ML-r²SCAN gives Ta in the Au matrix (T = 900 K) a free energy of segregation to grain boundaries of -0.15 eV. ML-r²SCAN gives Ti in the Pt matrix (T = 900 K) a free energy of segregation to grain boundaries of 0.04 eV. ML-r²SCAN gives O in the Al matrix (T = 550 K) a free energy of segregation to grain boundaries of -0.33 eV. ML-r²SCAN predicts that Hf in the Rh matrix (T = 600 K) has a free energy of segregation to grain boundaries of -0.35 eV. ML-r²SCAN predicts that Be in the Ir matrix (T = 500 K) has a free energy of segregation to grain boundaries of -0.69 eV. ML-r²SCAN predicts that Tc in the Mo matrix (T = 600 K) has a free energy of segregation to grain boundaries of -0.37 eV. ML-r²SCAN gives Ca in Ti at 450 K a free energy of segregation to grain boundaries of -0.35 eV. ML-r²SCAN predicts that Au in Al at 900 K has a free energy of segregation to grain boundaries of -0.43 eV.